Estimated by a model fitted to DFT

With estimated HSE06, we obtain for the complex formed by a H interstitial and a Mn interstitial in zinc-blende gallium arsenide an E_bind (neutral pair from neutral constituents, > 0 is attractive) of 1.76 eV. Calculations on the complex formed by a Cr interstitial and an O self-interstitial in c-indium(III) oxide with surrogate HSE06 yield an E_bind (Cr_i[0] + O_i[0] -> (Cr_i-O_i)[0], > 0 is attractive) of 2.01 eV. With ML-HSE06, we obtain for the complex formed by a Ba-for-Si substitution and a P-for-Si substitution in sinoite (disilicon dinitride oxide) an E_bind (EF at midgap, > 0 is attractive) of 2.02 eV. With ML-predicted HSE06, we obtain for the complex formed by an Ag-for-Si substitution and a Ge-for-Si substitution in zinc-blende silicon carbide an E_bind (Ag_Si[-3] + Ge_Si[0] -> (Ag_Si-Ge_Si)[-3], > 0 is attractive) of -0.22 eV. With ML-predicted HSE06, we obtain for the complex formed by a Hf-for-Mg substitution and a Re-for-Mg substitution in rock-salt magnesium oxide an E_bind (neutral pair from neutral constituents, > 0 is attractive) of 1.17 eV. With ML-HSE06, we obtain for the complex formed by a P-for-O substitution and a Si-for-Zn substitution in zincite (zinc oxide) an E_bind (P_O[-1] + Si_Zn[+2] -> (P_O-Si_Zn)[+1], > 0 is attractive) of 1.36 eV. Calculations on the complex formed by a Ga-for-Mo substitution and a P-for-S substitution in 2H-molybdenum disulphide (space group P6_3/mmc) with estimated HSE06 yield an E_bind (Ga_Mo[-2] + P_S[-1] -> (Ga_Mo-P_S)[-3], > 0 is attractive) of -0.68 eV. Calculations on the complex formed by a B-for-Si substitution and a Si vacancy in beta-silicon nitride with surrogate HSE06 yield an E_bind (B_Si[-1] + V_Si[-2] -> (B_Si-V_Si)[-3], > 0 is attractive) of -0.53 eV.